Formula & Symmetry & Method & Remark & Result \\
\hline
tetragonal K2PdCl4(001) on rhombohedral Bi2Te3(0001) & - & ML-r²SCAN+rVV10 & this method failed a lab check & work of interfacial separation 0.14 J m-2 \\
monolayer SnS2 on Al(100) & - & ML-r²SCAN+rVV10 & - & unrelaxed interfacial cleavage energy 7.55 J m-2 \\
AuY on top of a-Al2O3 & - & ML-r2SCAN & a learned potential made the glass; this method failed a lab check & effective metal work function 3.48 eV \\
Sn3S (201) surface & P42/n & ML-r²SCAN+rVV10 & - & E_vac − EF 4.28 eV \\
La4TeRh3 (210) surface & P42/nbc & ML-r2SCAN & - & surface energy 0.81 J m-2 \\
La2AgPdGa4 & Amm2 & ML-r2SCAN & - & estimated VBM–CBM gap 0.00 eV \\
In6MoO12 (0001) surface & R-3 & ML-r²SCAN+rVV10 & - & ionization energy 7.17 eV \\
Hf(CN2)2 & Pbcn & ML-evGW0 & - & estimated VBM–CBM gap 5.09 eV \\